Surrogate-model predictions

formula; symmetry; case; theory; remark; result
monoclinic ZrO2; P2_1/c; Fe_Zr-P_O; ML-HSE; -; E_bind for Fe_Zr^{-} + P_O^{5+} -> (Fe_Zr–P_O)^{4+} (> 0 is attractive) 2.26 eV
ferroelectric orthorhombic HfO2; -; Al_Hf-Na_Hf; estimated HSE; shallow levels aren't counted; (0/-) CTL above the VBM 1.05 eV